ML estimates for materials that may not exist (not first-principles results).

Task: estimate the ML-DFT-HSE06 result for a Na dopant on a Ca site in Ca2Si (Pnma, #62) (remark: further charges may be stable).
Answer: transition level above valence band (0/-1) 0.0 eV

Q: What does ML-DFT-HSE06 give for Sc on Zr's site in ZrAs2O7 (C2/c) (remark: further charges may be stable)?
A: The transition level above valence band (0/-1) is 0.9 eV.

Q: What does ML-r2SCAN with HSE06 band edges give for a Li dopant on a Cd site in Cs3CaCd2F9 (P-3m1, #164) (remark: further charges may be stable)?
A: The transition level above valence band (0/-1) is 1.8 eV.

Task: estimate the ML-r2SCAN with HSE06 band edges result for V on Hf's site in Hf15SnO32 (P1) (remark: further charges may be stable).
Answer: transition level above valence band (0/-1) 2.9 eV

Task: estimate the ML-r2SCAN with HSE06 band edges result for a N dopant on an O site in barylite-1O (BaBe2Si2O7) (remark: further charges may be stable).
Answer: transition level above valence band (0/-1) 2.7 eV

Task: estimate the ML-r2SCAN with HSE06 band edges result for a C dopant on an As site in ordered GaP0.125As0.875 (F-43m, #216) (remark: further charges may be stable).
Answer: transition level above valence band (0/-1) 0.0 eV

Q: What does ML-r2SCAN with HSE06 band edges give for a N dopant on a Se site in CuZnGaSe3 (Cm, #8) (remark: further charges may be stable)?
A: The transition level above valence band (0/-1) is 0.0 eV.

Q: What does ML-r2SCAN with HSE06 band edges give for an Ag dopant on a Si site in ordered MgSn0.5Si0.5P2 (I-4, #82) (remark: further charges may be stable)?
A: The transition level above valence band (0/-1) is 1.0 eV.

Task: estimate the ML-DFT-HSE06 result for a La dopant on an Y site in YF3 (Pnma, #62) (remark: further charges may be stable).
Answer: transition level above valence band (0/-1) 8.9 eV

Q: What does ML-r2SCAN with HSE06 band edges give for Ta vacancy in BaZn2(TaO4)2 (P21/c) (remark: further charges may be stable)?
A: The transition level above valence band (0/-1) is 2.1 eV.

Q: What does ML-DFT-HSE06 give for Ni on Zn's site in MgZn7Se8 (F-43m) (remark: further charges may be stable)?
A: The transition level above valence band (0/-1) is 1.9 eV.

Q: What does ML-DFT-HSE06 give for As on Se's site in AgZn2GaSe4 (I-4) (remark: further charges may be stable)?
A: The transition level above valence band (0/-1) is 0.7 eV.

Task: estimate the ML-r2SCAN with HSE06 band edges result for a Co dopant on an Al site in Al2SiO5 (P-1, #2) (remark: further charges may be stable).
Answer: transition level above valence band (0/-1) 3.4 eV

Q: What does ML-DD-RSH-CAM give for a Zn dopant on a Ga site in Sc3InGaF15 (R-3, #148) (remark: further charges may be stable)?
A: The transition level above valence band (0/-1) is 4.2 eV.

Task: estimate the ML-DD-RSH-CAM result for a Li dopant on a Zn site in ZnSiO3 (C2/c, #15) (remark: further charges may be stable).
Answer: transition level above valence band (0/-1) 2.5 eV

Task: estimate the ML-r2SCAN with HSE06 band edges result for a Sb dopant on an O site in SmOF (R-3m, #166) (remark: further charges may be stable; 4f levels left out).
Answer: transition level above valence band (0/-1) 3.5 eV

Task: estimate the ML-r2SCAN with HSE06 band edges result for Li on Cd's site in CdZn4Se5 (R3m) (remark: further charges may be stable).
Answer: transition level above valence band (0/-1) 0.1 eV

Q: What does ML-r2SCAN+rVV10 with HSE06 band edges give for a F dopant on a Te site in Ag2CdSiTeSe3 (Cm, #8) (remark: further charges may be stable)?
A: The transition level above valence band (0/-1) is 1.1 eV.

Q: What does ML-r2SCAN with HSE06 band edges give for Cu vacancy in Mg4CdCu2GeTe3S5 (C2/m) (remark: further charges may be stable)?
A: The transition level above valence band (0/-1) is 0.1 eV.

Task: estimate the ML-DFT-HSE06 result for F vacancy in GaInF4 (C2/c) (remark: further charges may be stable).
Answer: transition level above valence band (0/-1) 1.7 eV

Task: estimate the ML-r2SCAN+rVV10 with HSE06 band edges result for a N dopant on a Se site in NaBSe2 (Pbca, #61) (remark: further charges may be stable).
Answer: transition level above valence band (0/-1) 0.8 eV

Q: What does ML-DD-RSH-CAM give for a Cs vacancy in CsRhMgS3 (Cmcm, #63) (remark: further charges may be stable)?
A: The transition level above valence band (0/-1) is 0.5 eV.

Q: What does ML-DFT-HSE06 give for a Zn vacancy in Zn4Sb2Te3 (P-4m2, #115) (remark: further charges may be stable)?
A: The transition level above valence band (0/-1) is 0.1 eV.

Task: estimate the ML-DD-RSH-CAM result for interstitial H in Cs3BAs2 (C2/c) (remark: further charges may be stable).
Answer: transition level above valence band (0/-1) 1.6 eV

Task: estimate the ML-DD-RSH-CAM result for a Li dopant on a Zn site in KZn2(BO3)Cl2 (R32, #155) (remark: further charges may be stable).
Answer: transition level above valence band (0/-1) 3.1 eV

Task: estimate the ML-r2SCAN with HSE06 band edges result for a Sn dopant on a Bi site in mullite-type Bi2Al4O9 (remark: further charges may be stable).
Answer: transition level above valence band (0/-1) 2.1 eV

Q: What does ML-DFT-HSE06 give for C on As's site in K2In2As3 (P21/c) (remark: further charges may be stable)?
A: The transition level above valence band (0/-1) is 0.3 eV.

Task: estimate the ML-r2SCAN with HSE06 band edges result for S on the Cd site in ordered Cd0.8Mg0.2S (R3m, #160) (remark: further charges may be stable).
Answer: transition level above valence band (0/-1) 1.8 eV

Q: What does ML-DFT-HSE06 give for an Au dopant on a B site in BPO4 (I-4, #82) (remark: further charges may be stable)?
A: The transition level above valence band (0/-1) is 4.1 eV.

Q: What does ML-r2SCAN+rVV10 with HSE06 band edges give for a Ni dopant on a Mo site in ordered W0.5Mo0.5SeS (P-6m2, #187) (remark: further charges may be stable)?
A: The transition level above valence band (0/-1) is 0.8 eV.

Q: What does ML-r2SCAN with HSE06 band edges give for a Si dopant on a Zn site in AcZn2VN4 (I-42m, #121) (remark: further charges may be stable)?
A: The transition level above valence band (0/-1) is 2.5 eV.

Q: What does ML-r2SCAN with HSE06 band edges give for a Si dopant on a S site in Er3InGeS7 (P63, #173) (remark: further charges may be stable; 4f levels left out)?
A: The transition level above valence band (0/-1) is 1.2 eV.